Compound, Space group, Theory, Crystal density [g/cc]
C24H24BN, I-42m, ML-r2SCAN+rVV10, 1.3
InSeO3Cl, Pnma, ML-DFT-r2SCAN, 4.4